Approximate values: calculated results with some random noise added.

The approximate HSE06 (VASP, unrelaxed) functional places the ΔΦBn for the Ga_Si point defect in layer 2 of Si0.5Ge0.5/a-Ti0.50(Si,Ge)0.50 interface sample 2 (site 2, coordination environment: 1 Ti, 2 Ge, 2 Si) at about 0.3 eV.
Estimated ΔΦBn for Sb substituting for Ge in plane 4 (site 3, 1 Ge and 3 Si neighbors) at the a-Ti0.50(Si,Ge)0.50/Si0.5Ge0.5 interface, sample 4 (approximate r²SCAN (VASP, relaxed)): about -0.6 eV.
Estimated ΔΦBn for substitutional In on Si site 4 (1 Hf and 4 Si neighbors) in layer 2 of the a-Hf0.50Si0.50/Si interface (sample 4) (approximate HSE06 + SOC): 0.28 eV.
The approximate r²SCAN (Ansatz, unrelaxed) result for the ΔΦBn of the As-doped a-Ti0.50Si0.50/Si contact (sample 21, dopant on Si site 1 in plane 2, with 4 Si neighbors) is about -0.56 eV.
The approximate r²SCAN (VASP, relaxed) data give the ΔΦBn for the P-doped a-Ti0.33Si0.67/Si contact (sample 2, dopant on Si site 1 in plane 3, with 4 Si neighbors) as -0.5 eV.
Method: approximate HSE06 + SOC; property: ΔΦBn; structure: the B-doped a-Co0.50Si0.50/Si contact (sample 3, dopant on Si site 1 in plane 3, with 4 Si neighbors); value: 0.63 eV.
Modelling Sn for Si in plane 3 (site 1, with 1 Ge and 3 Si as neighbours) at a contact of amorphous Ti0.50(Si,Ge)0.50 on Si0.5Ge0.5, sample 13 with approximate HSE06 (VASP, unrelaxed, k points: 2, spin orbit: False), one finds that the ΔΦBn is -0.11 eV.
Next is the S-doped a-Pt0.50Si0.50/Si contact (sample 1, dopant on Si site 1 in plane 1, with 4 Si neighbors), where approximate HSE06 (VASP, unrelaxed) puts the ΔΦBn at -0.70 eV.
Next is the As-doped a-Zr0.50Si0.50/Si contact (sample 2, dopant on Si site 1 in plane 4, with 4 Si neighbors), where approximate r²SCAN (VASP, relaxed) puts the ΔΦBn at -0.14 eV.
Approximate r²SCAN (Ansatz, on VASP's structure, k points: 4) ΔΦBn for S for Si in plane 2 (site 3, with 3 Ti and 3 Si as neighbours) at a contact of amorphous Ti0.50Si0.50 on Si, sample 11: about -0.09 eV.
Entry for wide model 3 of the a-Ti0.50Si0.50/Si interface with Al_Si in plane 4 (site 3, 4 Si in the first shell): approximate r²SCAN (Ansatz, unrelaxed) ΔΦBn = about 0.41 eV.
The approximate r²SCAN (Ansatz, on VASP's structure) number for the ΔΦBn of B for Si in plane 5 (site 8, with 4 Si as neighbours) at a contact of amorphous Ti0.50Si0.50 on Si, wide sample 1 is about 0.44 eV.
